Machine-learning estimates, not calculations

Within estimated hybrid DFT (HSE06), a complex of substitutional Sr and an interstitial K atom in diamond (C) is found to have an E_bind for neutral pair from neutral constituents (positive if bound) of 5.72 eV. A complex of a substitutional I impurity at the Si site and a substitutional K impurity at the Si site in 3C-SiC [F4̄3m] was studied in surrogate hybrid DFT (HSE06) (remark: shallow levels aren't counted), where its (2+/+) double donor level above the valence band equals 0.53 eV. A complex of an interstitial Li atom and an interstitial Li atom in zinc blende GaP was studied in estimated hybrid DFT (HSE06), where its E_bind for Liᵢ• + Liᵢ• + 2 e⁻ -> (Liᵢ-Liᵢ)× (positive if bound) equals -0.13 eV. A complex of a substitutional F impurity at the O site and a substitutional Li impurity at the Hf site in baddeleyite-type HfO₂ was studied in ML-hybrid DFT (HSE06), where its E_bind for F_{O}• + Li_{Hf}′′′ -> (F_{O}-Li_{Hf})′′ (positive if bound) equals 1.43 eV. Zn-vacancy-assisted migration of Zn-site W in zinc blende ZnSe [F4̄3m] (q=-1) was studied in ML-hybrid DFT (HSE06), where its migration barrier equals 1.83 eV. A complex of a substitutional Mo impurity at the Ca site and an interstitial Cl atom in fluorite CaF₂ was studied in ML-estimated hybrid DFT (HSE06) (remark: shallow levels aren't counted), where its (2+/+) double donor level above the valence band equals 2.94 eV. A complex of a substitutional N impurity at the O site and a substitutional Sc impurity at the Sn site in tetragonal rutile SnO₂ was studied in estimated hybrid DFT (HSE06) (remark: shallow levels aren't counted), where its (3+/2+) triple donor level above the valence band equals 1.07 eV. Interstitial Ge (Geᵢ) diffusion in tetragonal ZrO₂ [P4₂/nmc] (q=0) was studied in ML-predicted DFT (r2SCAN), where its migration barrier equals 1.27 eV. A complex of a substitutional Ga impurity at the In site and an interstitial C atom in zinc blende InP [F4̄3m] was studied in estimated hybrid DFT (HSE06) (remark: shallow levels aren't counted), where its (0/−) acceptor level above the valence band equals 1.32 eV. A complex of a substitutional Fe impurity at the Si site and an interstitial vanadium atom in β-Si₃N₄ was studied in ML-hybrid DFT (HSE06), where its E_bind for neutral pair from neutral constituents (positive if bound) equals 4.78 eV. Li on Al's site next to a vacancy of Al in α-Al2O3 [R-3c] was studied in ML-hybrid DFT (HSE06), where its E_bind for neutral pair from neutral constituents (positive if bound) equals 1.45 eV. Within estimated hybrid DFT (HSE06), a complex of a substitutional C impurity at the S site and an interstitial Na atom in sphalerite (ZnS) is found to have an E_bind for C_{S}× + Naᵢ• -> (C_{S}-Naᵢ)• (positive if bound) of 0.35 eV. A complex of a substitutional Y impurity at the Si site and an interstitial K atom in low quartz (SiO₂) was studied in ML-predicted hybrid DFT (HSE06), where its E_bind for Y_{Si}• + Kᵢ• -> (Y_{Si}-Kᵢ)•• (positive if bound) equals 0.33 eV. Within ML-estimated hybrid DFT (HSE06), a complex of a substitutional As impurity at the O site and a substitutional Mg impurity at the In site in bixbyite In₂O₃ is found to have an E_bind for As_{O}••••• + Mg_{In}′ -> (As_{O}-Mg_{In})•••• (positive if bound) of 3.08 eV. A complex of a substitutional Sc impurity at the Ga site and an interstitial Fe atom in monoclinic Ga₂O₃ was studied in estimated hybrid DFT (HSE06), where its E_bind for Sc_{Ga}× + Feᵢ× -> (Sc_{Ga}-Feᵢ)× (positive if bound) equals 0.17 eV. Within ML-estimated hybrid DFT (HSE06), a complex of an interstitial Cr atom and an interstitial Cr atom in diamond cubic Si [Fd3̄m] (remark: shallow levels aren't counted) is found to have a (+/0) donor level above the valence band of 0.99 eV. Within surrogate hybrid DFT (HSE06), Mg on Mo's site next to a vacancy of S in 2H-MoS2 [P63/mmc] (remark: shallow levels aren't counted) is found to have a (0/−) acceptor level above the valence band of 0.57 eV. Y migration by the interstitial mechanism in Si2N2O [Cmc21] (orthorhombic, charge +3) was studied in ML-predicted hybrid DFT (HSE06), where its migration barrier equals 1.23 eV. A complex of a substitutional C impurity at the Zn site and a substitutional Si impurity at the Zn site in wurtzite ZnO [P6₃mc] was studied in ML-estimated hybrid DFT (HSE06) (remark: shallow levels aren't counted), where its (2+/+) double donor level above the valence band equals 2.32 eV. Within estimated hybrid DFT (HSE06), a complex of a substitutional Sr impurity at the Be site and an interstitial N atom in bromellite (BeO) is found to have an E_bind for Sr_{Be}× + Nᵢ× -> (Sr_{Be}-Nᵢ)× (positive if bound) of 0.65 eV. Si-vacancy-assisted migration of Si-site W in orthorhombic NiSi [Pnma] was studied in ML-predicted DFT (r2SCAN), where its migration barrier equals 1.81 eV. Within ML-hybrid DFT (HSE06), a complex of a substitutional Cu impurity at the W site and an interstitial vanadium atom in 2H-WSe₂ is found to have an E_bind for neutral pair from neutral constituents (positive if bound) of 3.11 eV. Within ML-estimated hybrid DFT (HSE06), a complex of a substitutional Ca impurity at the Al site and a substitutional I impurity at the N site in wurtzite AlN is found to have an E_bind for Ca_{Al}′ + I_{N}× -> (Ca_{Al}-I_{N})′ (positive if bound) of 0.51 eV. A complex of a substitutional B impurity at the Ti site and an interstitial H atom in rutile TiO₂ [P4₂/mnm] was studied in surrogate hybrid DFT (HSE06) (remark: shallow levels aren't counted), where its (+/0) donor level above the valence band equals 0.45 eV.